The numbers that follow are not calculations or measurements: all are machine-learned estimates of what the specified method would give. Some random noise has been added.

Applied to the 1NN complex of a single Zn adatom with an added Zr atom on top of the layer in monolayer MoSe2, estimated HSE06 gives the binding energy (neutral pair relative to its separate neutral parts, positive if bound) as 0.70 eV.
For reference, the estimated HSE06 binding energy for β-Ga2O3 with a single Si atom replacing Ga sitting right next to La at a site normally held by Ga (remark: all defects neutral) is 0.5 eV.
Estimated neutral-pair binding energy (positive when the pair is more stable than its separate neutral parts) for monolayer MoSe2 with substitutional P on the Se site sitting right next to the Ag_Mo substitutional defect (estimated HSE06): 0.9 eV.
For monolayer MoTe2 containing a single Re atom replacing Te and the Si-on-Mo substitution as nearest neighbours, we find the estimated HSE06 neutral complex binding energy to be 2.9 eV.
